Formula  Space group  System  Theory  Vacuum work function [eV]
Zr3Se  Cmcm  (023) facet  ML-r²SCAN  3.7
ErTi2Co3  Pnma  (100) surface  ML-r²SCAN  3.6
Rh2TaGe  Cmcm  (001) surface  ML-r²SCAN  4.5
ThW2B6  Immm  (121) surface  ML-r²SCAN  4.1
MgZr16Al7C12  P-42m  (103) facet  ML-r²SCAN  3.6
LaRu3Si2  P6/mmm  (20-21) facet  ML-r²SCAN  4.0
Zn9Ni6Pd12Rh8  R-3m  (01-12) facet  ML-r²SCAN  4.7
Nb3Ir7  C2/m  (100) facet  ML-r²SCAN  4.5
Sc6Ta2Re6MoOs3  Imm2  (110) facet  ML-r²SCAN  3.7
Ta4Nb3Ru  P4/mmm  (111) facet  ML-r²SCAN  4.1
ScSi  P2_1/m  (10-1) facet  ML-r²SCAN  3.1
Pr2AsO2  I4/mmm  (001) facet  ML-r²SCAN  5.1
Ba2NiGe2IrPd3  Cm  (010) facet  ML-r²SCAN  3.2
Sc12Sb2Te6HS2  Pmm2  (103) facet  ML-r²SCAN+rVV10  3.4
Nb4GaI  P4/mcc  (101) facet  ML-r²SCAN  3.8
ScRu3Ga3  Cmcm  (011) surface  ML-r²SCAN  4.3